Estimates, from a fitted model

For each compound: ML-estimated band gap [eV]; ML-estimated incompressibility [GPa]; ML-estimated volume per atom V₀ [Å³]; ML-estimated Debye temperature [K]
CsTiBaO5 is 3.81 45.7 18.12 260
Rb3Sc0.25In0.75O6H6 is 4.52 28.7 13.22 270
Ba3GeO5 is 4.39 75 17.22 310
BaSnLa1.98Bi0.02O6 is 4.34 125 15.73 380
Ni0.9Co0.1PS3 is 1.59 32.0 18.76 240
InFeB2S4F4 is 2.53 27.1 18.00 250
In0.83Al0.17Bi0.0318As0.9682 is 0.63 62 27.1 250
Rb0.95Cs0.05BS2 is 3.55 14.4 26.9 170
Hg3AsS2.4Se1.6I is 2.22 27.2 26.9 140
Si0.9Zr0.1F4 is 8.77 11.5 14.54 290
Cs2Se4Zn3 is 3.19 26.3 28.8 180
CeSbS3 is 1.31 48.0 24.3 250
RbSeSmTe is 2.41 32.9 34.6 190
Na2TiGe3O9 (P-3c1) is 3.76 83 12.44 480
ScH6BrO4 is 5.38 27.2 11.30 330
Li0.2Zn0.4Ge1.6Ga0.8N3 is 3.20 155 11.95 580
NaLi0.2Rb0.8Te is 2.63 18.4 33.9 170
Mn0.18Zn0.82SiN2 is 3.92 197 10.85 680
orthorhombic CrGaO3 (Pnma) is 3.12 230 9.51 650
Ge0.9Sn0.1O2 is 4.41 140 10.86 550
Bi0.96As0.04I3 is 1.82 11.8 42.5 110
Ag3LiTe4Ti is 1.36 27.3 28.3 150
Zr1.86Cu0.25Na0.75S4 is 1.53 58 21.3 290
Al2BaS4 is 5.01 37.6 25.1 290